# Learned estimates of DFT results for real and hypothetical materials

We ran ML-r2SCAN meta-GGA on FOTm (space group P4/nmm) (at 300 K) and found that its isotope-pure lattice thermal conductivity (LTC) is 5 W/(m K).